ML estimates for possibly hypothetical materials:

Calculations on an Al3Sc(111) coating on WO2(111) with ML-r²SCAN+rVV10 (remark: this method failed a lab check) yield a work of separation W_sep of 1.91 J/m^2.